Please note that all values here are machine-learned estimates of the indicated method's results, not actual calculations or measurements. Some random noise has been added.

Going by ML-predicted DFT-HSE06, the association energy (neutral defects, energy cost of separating the pair) for a Ti–Pd defect pair (Ti(i)–Pd(i)) in cubic gallium arsenide should be 1.07 eV.
The association energy (neutral defects, energy cost of separating the pair) that ML-predicted DFT-HSE06 assigns to the V$_\text{Ga}$-Be$_\text{Zn}$ complex in ZnGaInO$_{4}$ (P2/m, No. 10, compositionally ordered alloy) is about 0.5 eV.
When the Li$_{i}$-Mn$_{Hf}$ associate in ordered Hf$_{0.5}$Zr$_{0.5}$O$_{2}$ (Pc, ordered arrangement of the alloy atoms) is treated with ML-predicted DFT-HSE06, the binding energy (positive if they attract) (between neutral defects) is about 5.15 eV.
Evaluating the binding energy of the complex (energy released on pairing) for neutral pair from neutral constituents for the (N_O–Sb_La) defect complex in rhombohedral LaAlO3 with ML-predicted DFT-HSE06 gives 3.9 eV.
The ML-predicted DFT-HSE06 prediction for the binding energy (positive if they attract) (between neutral defects) of a sulfur-for-oxygen substitution neighboring a gallium-for-strontium substitution (S$_{\mathrm{O}}$–Ga$_{\mathrm{Sr}}$) in tetragonal TiSrO$_3$ (I4/mcm, No. 140) is 2.1 eV.
According to ML-predicted DFT-HSE06, the binding energy of the complex (> 0 is attractive) for neutral pair from neutral constituents for Ag$_{\mathrm{B}}$–Ru$_{\mathrm{B}}$ in zinc-blende BN equals 1.00 eV.
The short answer is that the ML-predicted DFT-HSE06 association energy for neutral defects (energy cost of separating the pair) for the Ru–Ru complex (Ru_W–Ru_i) in tungstenite (tungsten disulfide) (P6_3/mmc, hexagonal) is 1.6 eV.
With the ML-predicted DFT-HSE06 functional, the binding energy (positive if they attract) (between neutral defects) for substitutional selenium on the antimony site paired with a zirconium interstitial defect in zinc-blende GaSb works out to 0.0 eV.
Evaluating the E<sub>bind</sub> (neutral defects, positive = bound) for a vacancy of B next to Co on B's site in h-BN (P63/mmc) with ML-predicted DFT-HSE06 gives about 3.40 eV.
With ML-predicted DFT-HSE06, the binding energy E_b (neutral pair from neutral constituents, positive = bound) for the Ag_i–S_Te complex in CdTe is 0.3 eV.
Property: association energy for neutral pair from neutral constituents (positive if bound); system: carbon at an interstitial site adjacent to manganese at an interstitial site in fluorite CaF₂; ML-predicted DFT-HSE06 value: about 6.9 eV.
